crystal; space group; theory; result
NiMnIrPt; Pmmm, orthorhombic; ML-r²SCAN; ρ × λ (best axis) 8.4 ×10⁻¹⁶ Ω m²
Nb₂Pd₃Zn₄; C2/m, monoclinic; ML-r²SCAN; crystal density 9.6 g cm⁻³